Properties predicted by machine learning (not first-principles results).

At the ML-r²SCAN level, Au1 Cu1 Ni1 Ti1 (space group F-43m, no. 216) shows a shear modulus of 37.4 GPa.

At the ML-r²SCAN+rVV10 and HSE06 level, BaLa2SiO3N2 (space group P4/mbm) shows a total (electronic + ionic) dielectric constant of 29.3.

According to ML-DD-RSH-CAM, a Se antisite on the Cd site (Se<sub>Cd</sub>) in Cd1 Se1 (space group F-43m, no. 216) (remark: further charges may be stable) has an acceptor ionization energy (0/-) of 1.85 eV.

According to ML-HSEsol, Au1 Mg2 S4 Sb1 (space group Pmn2<sub>1</sub>, no. 31) has a formation energy per atom of -0.84 eV/atom.

According to ML-r²SCAN with HSE06 band edges, a Ge antisite on the Zn site (Ge<sub>Zn</sub>) in Ge1 O3 Zn1 (space group C2/m, no. 12) (remark: further charges may be stable) has a (+/0) CTL above the VBM of 3.52 eV.

According to ML-r²SCAN, the ZrNi<sub>2</sub>Si<sub>2</sub>–ZnS (110) interface has an interfacial energy γ of 0.87 J/m².

At the ML-r²SCAN level, the amorphous SiO<sub>2</sub>/HfO<sub>2</sub> interface modified by an oxide layer of 75 at.% Ho and 25 at.% Mg on a cation basis (remark: a learned potential made the glass; this method failed a lab check; the HfO2 is largely crystalline) shows a ΔV<sub>th</sub> of -0.348 V.

At the ML-r²SCAN+rVV10 level, YF<sub>3</sub> (010) [Pnma] on a GaGeTe (0001) [R-3m] substrate (remark: this method failed a lab check) shows an interfacial work of separation of 0.24 J/m².

At the ML-r²SCAN level, B1 Mg2 Pd2 Pt4 (space group I4/mmm, no. 139) shows a bulk elastic modulus of 183 GPa.

At the ML-r²SCAN+U level, Au2 Br6 Cs1 (space group P-31m, no. 162) shows a conduction-band effective mass of 4.5 mₑ.

According to ML-r²SCAN, Mn3Co4Ga (space group I4/mmm) has a free-carrier plasma frequency of 2.80 eV.

According to ML-r²SCAN, Au2 Zn1 (102) (space group I4/mmm, no. 139) has an E<sub>vac</sub> − E<sub>F</sub> of 4.79 eV.